Machine-learning estimates, not calculations

- 4H-SiC (space group P63mc), Sb atom occupying a C site paired with Se in place of one Si atom: estimated HSE06 (remark: shallow levels aren't counted) transition level above valence band (+3/+2) 1.18 eV
- HfO2 (space group Pca21), Si substituting for Hf in the first coordination shell of Mn substituting for Hf: ML-HSE06 binding energy (positive if they attract) (Mn_Hf(+3) + Si_Hf(+1) → Mn_Hf–Si_Hf(+4)) 0.19 eV
- wurtzite GaN (space group P63mc), aluminum in place of one gallium atom paired with a sodium atom occupying a gallium site: ML-HSE06 energy released by the reaction Al_Ga(0) + Na_Ga(+1) → Al_Ga–Na_Ga(+1) 0.09 eV